Estimated by a model fitted to DFT

Crystal & Case & Method & Remark & Transition level above valence band (+4/+3) [eV] \\
\hline
monoclinic HfO2 & nearest-neighbour configuration of the Sn-on-Hf substitution and one N atom in place of a host O atom & ML-predicted HSE06 & shallow levels aren't counted & 1.08 \\